Mg (0001) contact to 1L Sb<sub>2</sub>Te<sub>3</sub> by ML-r2SCAN+rVV10 with HSE06 band edges (remark: this method failed a lab check) → n-type Schottky barrier -0.42 eV
CaHf<sub>4</sub>N<sub>6</sub> (P4<sub>1</sub>2<sub>1</sub>2) by ML-DFT (r2SCAN) → predicted energy gap 1.51 eV
hexagonal Re (0001)/tetragonal CdAs<sub>2</sub> (100) Schottky contact by ML-r2SCAN+rVV10 with HSE06 band edges (remark: this method failed a lab check) → n-type Schottky barrier 0.06 eV
C<sub>6</sub>H<sub>6</sub>N<sub>2</sub>OS<sub>2</sub> (P-1), 300 K by ML-DFT (r2SCAN) → κ<sub>L</sub> (isotopically pure) 1.56 W/(m K)
KAlGe<sub>3</sub>O<sub>8</sub> (Cm), Ge–K antisite pair, charge: 0 by ML-DFT (r2SCAN) → formation energy of a close antisite pair 5.45 eV
ScGd<sub>2</sub>B<sub>6</sub> (20-25) (R-3m) by ML-DFT (r2SCAN) → work function 2.95 eV
MgCd4Te5 (R3m) by ML-r2SCAN+rVV10 → K<sub>0</sub> 41.4 GPa
F<sub>6</sub>ZnP<sub>4</sub> (C2/m) by ML-DFT (r2SCAN) → K<sub>0</sub> 12.3 GPa
In0.5Al0.375Ga0.125As/In0.625Al0.375As on InAs(110) by ML-HSE06 + spin-orbit coupling (remark: this method failed a lab check) → band offset VBM(In<sub>0.5</sub>Al<sub>0.375</sub>Ga<sub>0.125</sub>As) − VBM(In<sub>0.625</sub>Al<sub>0.375</sub>As) 0.03 eV
Mo (110) deposited on aluminium diboride-type MgB<sub>2</sub> (10−11) by ML-r2SCAN+rVV10 (remark: this method failed a lab check) → reversible work per unit area to separate the interface into two free surfaces 3.79 J/m2
CsBi<sub>3</sub>F<sub>10</sub> (Pmma) by ML-DFT (r2SCAN) → effective mass of electrons 1.09 m₀
CeAuGa<sub>3</sub> (1 0 2) (I4mm) by ML-RPBE → surface energy γ 0.84 J/m2
ZrAuIn (P-62c) by ML-DFT (r2SCAN) → predicted energy gap 0.00 eV
Td-WTe<sub>2</sub> contact to 1L BiOI by ML-r2SCAN+rVV10 → unrelaxed work of separation W<sub>sep</sub> 0.21 J/m2
Fe (110) deposited on CuAl2-type Ni<sub>2</sub>B (112) by ML-r2SCAN+rVV10 (remark: this method failed a lab check) → reversible work per unit area to separate the interface into two free surfaces 4.55 J/m2
germanium disulfide (P2<sub>1</sub>/c), antimony incorporated on the germanium sublattice by an ML model of the study of a defect (r2SCAN+rVV10, against HSE06's band edges) (remark: further charges may be stable) → mid-gap defect formation energy in the most favourable chemical-potential limit 1.17 eV
glassy Si<sub>25.7</sub>Ca<sub>9.5</sub>K<sub>2.6</sub>O<sub>62.2</sub> by ML-r2SCAN with HSE06's shift (remark: a learned potential made the glass; this method failed a lab check) → predicted Tauc gap 6.51 eV
Sn₀.₄₂Zn₀.₃₅Al₀.₁₈Ga₀.₀₅O₁.₅₄ glass by ML-r2SCAN+rVV10 (remark: a learned potential made the glass) → mass density ρ<sub>m</sub> 5.74 g/cm3
NaTaO<sub>3</sub>/YInO<sub>3</sub> heterojunction, (001) orientation, at the in-plane lattice constant of SrTiO<sub>3</sub> by an ML model of a dielectric-dependent hybrid + spin-orbit coupling (remark: this method failed a lab check) → band offset VBM(NaTaO<sub>3</sub>) − VBM(YInO<sub>3</sub>) -0.51 eV
KNb<sub>0.5</sub>Ta<sub>0.5</sub>O<sub>3</sub>/BiScO<sub>3</sub> heterojunction, (001) orientation, at the in-plane lattice constant of SrHf<sub>0.25</sub>Ti<sub>0.75</sub>O<sub>3</sub> by an ML model of a dielectric-dependent hybrid + spin-orbit coupling (remark: this method failed a lab check) → band offset CBM(BiScO<sub>3</sub>) − CBM(KTa<sub>0.5</sub>Nb<sub>0.5</sub>O<sub>3</sub>) 1.08 eV
bismuth (P6<sub>3</sub>/mmc), isolated Sb impurity by ML-DFT (r2SCAN) → solution energy E<sub>sol</sub> (elemental solute reference) 0.13 eV
CoAl (110) deposited on Ga<sub>2</sub>O<sub>3</sub> (010) (β-gallia type) by ML-r2SCAN+rVV10 with HSE06 band edges → n-type Schottky barrier 0.75 eV
cubic ZrO<sub>2</sub> (111) with a β-W (110) overlayer, coincidence cell 3 by ML-r2SCAN+rVV10 (remark: this method failed a lab check) → work per unit area to separate the interface into two free surfaces 2.19 J/m2
OsIrSiP<sub>7</sub> (P2<sub>1</sub>) by ML-DFT (r2SCAN) → clamped-ion permittivity ε<sub>∞</sub> computed with the r2SCAN functional 15.1